Estimates for ideal, clean interfaces

1. ZrMo₂ (100)/Pm (0001) stack: ML-r2SCAN+rVV10 work of separation 3.13 J/m²
2. Pd₁₃Te₃ (100)/Mo (100) stack: ML-r2SCAN+rVV10 work of separation 4.99 J/m²
3. CaTi₂O₄ (001)/Nb₅Ge₃ (110) stack: ML-r2SCAN+rVV10 work of separation 2.56 J/m²
4. Nb (110)/RuO₂ (110): ML-r2SCAN+rVV10 (remark: this method has passed no lab check, and failed one on pairs that react) work of separation 4.5 J/m²
5. TaN (101̄0) (P6̄m2)/Ni (110) stack: ML-r2SCAN+rVV10 work of separation 2.78 J/m²
6. R-3 Mo3Te4(01-12) on Cmcm TiSi2(010): ML-r2SCAN+rVV10 work of separation 1.28 J/m²
7. Pm-3m TmTl(100) on P6/mmm AlB2(10-11): ML-r2SCAN+rVV10 work of separation 2.79 J/m²
8. ScS (100)/Na₃AgO₂ (001) stack: ML-r2SCAN+rVV10 (remark: this method failed a lab check: work of separation) work of separation 1.05 J/m²
9. CoAl (110)/Zr₃AlN (010) stack: ML-r2SCAN+rVV10 work of separation 4 J/m²
10. MgAg (110)/TaSi₂ (101̄1) stack: ML-r2SCAN+rVV10 work of separation 2.2 J/m²
11. NbAs (101)/AlB2-type YSi₂ (101̄1) stack: ML-r2SCAN+rVV10 work of separation 2.02 J/m²
12. Nb₃Si (100)/LiTl (110) stack: ML-r2SCAN+rVV10 work of separation 1.93 J/m²
13. GaAs (100)/MgMoN₂ (101̄2) stack: ML-r2SCAN+rVV10 work of separation 1.44 J/m²
14. Cd (0001)/VSi₂ (112̄1): ML-r2SCAN+rVV10 (remark: this method has passed no lab check, and failed one on pairs that react) work of separation 1.36 J/m²
15. YZn (110)/HfMo₂ (110) stack: ML-r2SCAN+rVV10 work of separation 3.21 J/m²
16. ScAl₃ (100)/Y₃Ge₅ (001) stack: ML-r2SCAN+rVV10 work of separation 2.55 J/m²